# ML estimates (not first-principles results)

Q: What does ML-r²SCAN+rVV10 give for CuInO2(01-12) grown on LiI(110), coincidence cell 3 (remark: this method failed a lab check)?
A: The work of separation is 0.61 J/m2.